crystal  symmetry  system  functional  remark  (+1/0) donor level above the valence band [eV]
AlSb  -  calcium on the aluminum site (Ca_Al)  ML-DD-RSH-CAM  further charges may be stable  0.10
cubic CuCo4InS8  F-43m, cubic  copper on the sulfur site (Cu_S)  ML-r²SCAN with HSE06 band edges  further charges may be stable  1.02
Mg2AuPN4  Pmn21  Au on N's site  ML-HSE06  further charges may be stable  0.91
monoclinic RbScCr2O8  C2/m, monoclinic  chromium vacancy (V_Cr)  ML-DD-RSH-CAM  further charges may be stable  4.12
rock-salt AlN  -  titanium on the aluminum site (Ti_Al)  ML-HSE06  further charges may be stable  2.61
orthorhombic Zn2Be3Te5  Cmc21, orthorhombic  magnesium on the zinc site (Mg_Zn)  ML-r²SCAN with HSE06 band edges  further charges may be stable  0.01
monoclinic ZnP2S6  C2/c, monoclinic  vanadium on the zinc site  ML-r²SCAN with HSE06 band edges  further charges may be stable  1.02
cubic Zn15SnS16  I-43m, cubic  lithium in an interstitial position (Li_i)  ML-r²SCAN with HSE06 band edges  further charges may be stable  2.08